Estimates for ideal, clean interfaces

## Fm-3m NbN(100) on Pmmn Cu3Sn(001)
ML-predicted r²SCAN+rVV10 results
work of separation: 1.5 J/m²

## aluminum(111) bonded to niobium pentoxide (111) (B-type pentoxide structure)
ML-predicted r²SCAN+rVV10 results
remark: this method failed a lab check: a work of adhesion's change between two substrates
work of separation: 1.1 J/m²

## cubic lead selenide (110)/cubic rubidium auride oxide (110) interface
ML-predicted r²SCAN+rVV10 results
work of separation: 0.8 J/m²

## R-3m PtCoO2(01-12) on P4/nmm TaMoN(001)
ML-predicted r²SCAN+rVV10 results
work of separation: 2 J/m²